Learned estimates of DFT results for materials that may not exist.

Calculations on amorphous Al-Sr-O-N (cation ratio Al:Sr = 66:34, N/(N+O) = 0.28) with ML-hybrid DFT (HSE06) (remark: a learned potential made the glass) yield an estimated gap with tail states of 3.44 eV.